Machine-learning estimates, not calculations

Compound	Functional	Remark	Result
HfPdSn(100) covered by HoTl(111)	surrogate r2SCAN+rVV10	this method failed a lab check: work of separation	ideal work of separation (W_sep) 2.4 J m⁻²
Nb2GaC(0001) covered by PtTe2(0001)	surrogate r2SCAN+rVV10	-	ideal work of separation (W_sep) 2.34 J m⁻²
P4/nmm PaAs2(001) on P-4m2 InGaAs2(112) [zincblende (110)]	surrogate r2SCAN+rVV10	this method failed a lab check: work of separation	ideal work of separation (W_sep) 0.73 J m⁻²
LiBr(100) covered by Ge(110)	surrogate r2SCAN+rVV10	-	ideal work of separation (W_sep) 0.31 J m⁻²
CaSb2O6(10-11) covered by Fe3Al2Si4(010)	surrogate r2SCAN+rVV10	this method failed a lab check: work of separation	ideal work of separation (W_sep) 2.69 J m⁻²
GdTaO4(001) covered by Pt(100)	surrogate r2SCAN+rVV10	this method failed a lab check: work of separation	ideal work of separation (W_sep) 1.29 J m⁻²
Ni2Ge(100) covered by NiGe(101)	surrogate r2SCAN+rVV10	-	ideal work of separation (W_sep) 3 J m⁻²
F-43m BN(110) on R-3 ZnTiO3(10-14)	surrogate r2SCAN+rVV10	-	ideal work of separation (W_sep) 1.98 J m⁻²
Ba2TiO4(10-1) covered by CuGaSe2(110)	surrogate r2SCAN+rVV10	-	ideal work of separation (W_sep) 1.11 J m⁻²
AsS2(100) covered by TaSi2(0001)	surrogate r2SCAN+rVV10	this method failed a lab check: work of separation	ideal work of separation (W_sep) 1.84 J m⁻²
NaCl(110) covered by Si(110)	surrogate r2SCAN+rVV10	-	ideal work of separation (W_sep) 0.62 J m⁻²
CaHCl(001) covered by bcc W(110)	surrogate r2SCAN+rVV10	this method failed a lab check: work of separation	ideal work of separation (W_sep) 0.49 J m⁻²
Nb2Se(001) covered by Ti3Se4(11-20)	surrogate r2SCAN+rVV10	-	ideal work of separation (W_sep) 0.44 J m⁻²
LaOF(101) covered by MoC(10-10)	surrogate r2SCAN+rVV10	this method failed a lab check: work of separation	ideal work of separation (W_sep) 1.12 J m⁻²
V2AlC(0001) covered by VB(111)	surrogate r2SCAN+rVV10	-	ideal work of separation (W_sep) 5.81 J m⁻²
CsPbF3(110) covered by NbGa3(101)	surrogate r2SCAN+rVV10	this method failed a lab check: work of separation	ideal work of separation (W_sep) 0.72 J m⁻²
Pm-3m CoAl(110) on P21/c LaTaO4(001)	surrogate r2SCAN+rVV10	this method failed a lab check: work of separation	ideal work of separation (W_sep) 0.89 J m⁻²
fcc Co(110) covered by LaCd(111)	surrogate r2SCAN+rVV10	-	ideal work of separation (W_sep) 3.01 J m⁻²
Ag2O3(010) covered by Sr2GeSe4(010)	surrogate r2SCAN+rVV10	-	ideal work of separation (W_sep) 1.74 J m⁻²
cubic ZrO2(110) covered by LaGa2(10-11)	surrogate r2SCAN+rVV10	this method failed a lab check: work of separation	ideal work of separation (W_sep) 1.22 J m⁻²
NaCl(100) covered by BaSi2O5(100)	surrogate r2SCAN+rVV10	-	ideal work of separation (W_sep) 0.27 J m⁻²
P4/nmm TmOI(001) on Fm-3m NaCl(100)	surrogate r2SCAN+rVV10	-	ideal work of separation (W_sep) 0.25 J m⁻²
Nb3Si2(100) covered by Pd(100)	surrogate r2SCAN+rVV10	-	ideal work of separation (W_sep) 4.75 J m⁻²
Fm-3m Co2FeGa(111) on Im-3m Cr(110)	surrogate r2SCAN+rVV10	-	ideal work of separation (W_sep) 4.78 J m⁻²
TiS3(001) covered by LaPd3(100)	surrogate r2SCAN+rVV10	this method failed a lab check: work of separation	ideal work of separation (W_sep) 1.78 J m⁻²
P63/mmc Co(0001) on I4/mmm TaNi2(110)	surrogate r2SCAN+rVV10	-	ideal work of separation (W_sep) 4.59 J m⁻²
SrNbO3(010) covered by Co2FeAl(100)	surrogate r2SCAN+rVV10	-	ideal work of separation (W_sep) 4.1 J m⁻²
Cd(0001) on top of PdSi(111)	surrogate r2SCAN+rVV10	this method has passed no lab check, and failed one on pairs that react	separation work 1.64 J m⁻²
Fm-3m Li2Te(110) on Pnma PbCl2(100)	surrogate r2SCAN+rVV10	-	ideal work of separation (W_sep) 0.53 J m⁻²
P6/mmm ScB2(10-11) on R-3m B6As(10-11)	surrogate r2SCAN+rVV10	this method failed a lab check: work of separation	ideal work of separation (W_sep) 2.33 J m⁻²
TmTl(111) covered by Ti5Al2C3(0001)	surrogate r2SCAN+rVV10	-	ideal work of separation (W_sep) 2.93 J m⁻²
BaF2(110) covered by TbMg(110)	surrogate r2SCAN+rVV10	this method failed a lab check: work of separation	ideal work of separation (W_sep) 0.72 J m⁻²